Estimates for ideal, clean interfaces

Formula & Method & Ideal work of separation [J m-2] \\
\hline
tetragonal SeO$_2$(100) covered by orthorhombic K$_2$SO$_4$(001) & estimated r2SCAN+rVV10 & 0.2 \\